Estimates, from a fitted model

# ML-estimated melting point T_m [K]; ML-estimated formation enthalpy per atom [eV/atom]; ML-estimated Debye temperature [K]; ML-estimated bulk modulus [GPa]; ML-estimated mean atomic volume [Å³]
W3Cs6CCl22: 640 -1.5 132 11.7 30
K3InAs2: 990 -0.56 193 20.7 33
Br3Cl18K7SrTe3: 810 -1.5 167 16.2 30
BiRb3Cl6: 820 -1.7 147 14.0 34
CsNd2FeS2Br6: 980 -1.8 159 22.4 31
LaO: 2700 -3.1 357 129 17.1
NaSrBr3: 850 -2.2 174 21.0 31
MoErClO3: 1600 -2.7 307 79 15.8
NiTe3Br4: 640 -0.39 150 20.4 30
ZnBa3S4: 1700 -2.1 247 47.5 28
Rb2H5: 570 -0.19 208 10.7 19.0
HTcO4: 490 -1.3 262 20.4 12.9
InLi5O4 (Pmmn, orthorhombic): 1600 -2.1 583 82 10.0
PtSe: 1500 -0.32 192 104 21
MgBi2SrO5: 1400 -2.1 290 65 15.5
NbBr3 (R-3c): 940 -1.1 169 20.8 26
SnCe: 1800 -0.8 210 58 30
Pt2BiCd2LiSe8: 1100 -0.50 186 55 24
EuNa3Cl6: 870 -2.3 218 22.8 26
Rh3Sn: 1800 -0.33 314 215 15.1
CeRb3F6: 1200 -3.5 225 29.9 22
WY: 2000 0.14 219 103 23
BiLiSe2: 1100 -0.73 204 40.4 24
Ni2LaKO4: 1700 -2.1 384 94 13.5
MnAs2: 1100 -0.27 352 68 17.6
Gd2Ti: 1400 -0.07 208 45.0 27
InCe: 1500 -0.58 179 52 30
RbNi: 670 0.17 121 13.4 37
Ag2Ti2Zr2Se9: 1300 -1.1 202 64 23
AlO: 1900 -2.8 656 127 12.2
EuCBr7: 460 -0.9 113 11.2 33
NbNa5CO7: 1200 -2.2 428 53 12.2